Machine-learning estimates, not calculations

A pair made of substitutional palladium and substitutional antimony in silicon (Si) was studied in ML-predicted hybrid DFT (HSE06), where its association energy for (Pd_Si–Sb_Si)[+1] from Pd_Si[0] + Sb_Si[+1] (positive = bound) equals 0.23 eV.
Ru on Si's site next to Ti on Si's site in 4H-SiC (space group P63mc) was studied in ML-hybrid DFT (HSE06), where its association energy for (Ru_Si–Ti_Si)[-2] from Ru_Si[-1] + Ti_Si[-1] (positive = bound) equals 0.23 eV.